At the ML-PBEsol level, C3 Ho2 W2 (C2/m, no. 12) shows a resistivity at 300 K of 42.0 μΩ cm.

According to ML-r2SCAN+rVV10, the (10-10) face of B1 Ge1 O5 Y1 (P3_1, no. 144) has a surface energy of 1.23 J/m².

According to ML-r²SCAN, Au2Ag3In (P4/mmm) has a plasma frequency of 7.85 eV.

According to ML-r²SCAN, In1 S4 Ta1 (P2/c, no. 13) (at 300 kelvin) has an isotopically pure lattice thermal conductivity of 3.4 W/(m K).

At the ML-r²SCAN level, Ge2 Mg1 Pb1 Se4 (Pm, no. 6) shows a shear modulus of 17.1 GPa.

At the ML-r²SCAN level, In5 Ir2 Pd5 (C2/m, no. 12) shows a predicted band gap of 0.00 eV.

According to ML-HSE06 + spin-orbit coupling, the GaAsSb (37.5% Sb)/Hg0.4375Zn0.5Mg0.0625S0.875Te0.125 heterojunction grown on GaAs(001) (remark: this method failed a lab check) has a hole barrier from the first layer into the second of 1.20 eV.

At the ML-r²SCAN level, the (31-1) face of Au2 Pd1 Sc8 (C2/m, no. 12) shows a surface energy of 1.42 J/m².